Machine-learning estimates (not simulated directly)

amorphous Sn73Sb24In3 oxide | ML-r2SCAN (remark: a learned potential made the glass) | static dielectric constant: 14.7
melt-quenched amorphous Ta–Si–O (16 at.% Ta, 14.7 at.% Si and 69.3 at.% O) | ML-r2SCAN (remark: a learned potential made the glass) | static dielectric constant: 9.1
melt-quenched amorphous K–Ti–O (22.8 at.% K, 21.9 at.% Ti and 55.3 at.% O) | ML-r2SCAN (remark: a learned potential made the glass) | static dielectric constant: 12.2
melt-quenched amorphous Hf–Zr–Bi–O (16 at.% Hf, 13.3 at.% Zr, 4.8 at.% Bi and 65.9 at.% O) | ML-r2SCAN (remark: a learned potential made the glass) | static dielectric constant: 22.4
melt-quenched amorphous Y–Ti–O (29.9 at.% Y, 8.4 at.% Ti and 61.7 at.% O) | ML-r2SCAN (remark: a learned potential made the glass) | static dielectric constant: 20.2
amorphous Hf87La9Al4 oxide | ML-r2SCAN (remark: a learned potential made the glass) | static dielectric constant: 19.4
amorphous Ge33S41Se26 | ML-r2SCAN (remark: a learned potential made the glass) | static dielectric constant: 6.79
melt-quenched amorphous SiNOH (atomic ratio Si:N:O:H = 39:5:48:8, ρ = 2.309 g/cm³) | ML-r2SCAN (remark: a learned potential made the glass) | static dielectric constant: 5.56
amorphous Al48Ba21Sr21Hf10 oxide | ML-r2SCAN (remark: a learned potential made the glass) | static dielectric constant: 11.7
melt-quenched amorphous Mg–W–P–O (15 at.% Mg, 12 at.% W, 6.3 at.% P and 66.7 at.% O) | ML-r2SCAN (remark: a learned potential made the glass) | static dielectric constant: 8.5
melt-quenched amorphous Si–Zr–La–O (16.5 at.% Si, 15.5 at.% Zr, 1.7 at.% La and 66.4 at.% O) | ML-r2SCAN (remark: a learned potential made the glass) | static dielectric constant: 11.3
amorphous Sr49Si44Mg7 oxide | ML-r2SCAN (remark: a learned potential made the glass) | static dielectric constant: 9.5
melt-quenched amorphous Ba–La–O–N (36.2 at.% Ba, 13.4 at.% La, 38.8 at.% O and 11.6 at.% N) | ML-r2SCAN (remark: a learned potential made the glass) | static dielectric constant: 20.8
melt-quenched amorphous Hf–La–O–N (24.8 at.% Hf, 12.8 at.% La, 49.3 at.% O and 13.1 at.% N) | ML-r2SCAN (remark: a learned potential made the glass) | static dielectric constant: 23.0
amorphous Si51Y35Mo14 oxide | ML-r2SCAN (remark: a learned potential made the glass) | static dielectric constant: 9.8
melt-quenched amorphous Si–B–Na–O (18.5 at.% Si, 11.7 at.% B, 10.1 at.% Na and 59.7 at.% O) | ML-r2SCAN (remark: a learned potential made the glass) | static dielectric constant: 4.87